a-SiMgTiOx (Si:Mg:Ti = 58:23:19) by ML-r2SCAN with HSE06's shift (remark: a learned potential made the glass; this method failed a lab check) => predicted Tauc gap 4.58 eV
a-Hf-Ti-La-O-N (cation ratio Hf:Ti:La = 43:40:17, N/(N+O) = 0.47) by ML-DFT (r2SCAN) (remark: a learned potential made the glass) => static dielectric constant 27.7
C3H3MnNaO6 [R3, No. 146] by ML-HSE06, on the structure from r2SCAN+U => electronic dielectric constant 2.29
MnTa on amorphous ZrO2 with 4.5 O/nm² between them by ML-DFT (r2SCAN) (remark: a learned potential made the glass) => work per unit area to separate the interface without relaxation 3.53 J/m^2
Na3Cu(IO3)(P2O7)·3H2O [P21/m, No. 11] by ML-DFT (r2SCAN) => effective mass (holes) 19.0 m_0
amorphous Si71Al20Sc9 oxide by ML-DFT (r2SCAN) (remark: a learned potential made the glass) => per-atom formation energy -3.00 eV atom⁻¹
interface between Hf2Pd and InGaP2 (110) by ML-DFT (r2SCAN) => interfacial energy -0.11 J/m^2
interface between Sc5Si3 and 3C-SiC (110) by ML-r2SCAN with HSE06 band edges (remark: this method failed a lab check) => Ec − EF at the interface 0.41 eV